Task: estimate the ML-r2SCAN result for La5Ti5Pd2Pt3 (P-62m).
Answer: Debye sound velocity v_D 1.95 km/s